ML estimates for real and hypothetical materials (not calculations):

[ML-r2SCAN] Ba2MgTeSe3 (space group R3m), (01-15) surface: ionization potential = 4.27 eV
[ML-r2SCAN] Na2MgCl4 (sodium magnesium chloride) (space group #55), (041)-oriented surface: ionization potential = 7.28 eV
[ML-r2SCAN+rVV10] Rb-Mn-Bi compound RbMnBi (space group #129), (111)-oriented surface: ionization potential = 3.06 eV
[ML-r2SCAN+rVV10] SSb2Se4 (space group #166), (0001)-oriented surface: ionization potential = 5.66 eV
[ML-r2SCAN+rVV10] Hg3TeS2 (space group #9), (010)-oriented surface: ionization potential = 5.47 eV
[ML-r2SCAN] Rh2SiO5 (space group I41/a), (001) surface: ionization potential = 5.91 eV
[ML-r2SCAN] CdYCaNaF8 (space group #119), (112)-oriented surface: ionization potential = 8.58 eV
[ML-r2SCAN+rVV10] As2Po2Te (space group #166), (0001)-oriented surface: ionization potential = 4.87 eV